Machine-learning estimates, not calculations

* Al2O3, +1 state of the interstitial As atom, corundum: estimated r2SCAN migration barrier 2.15 eV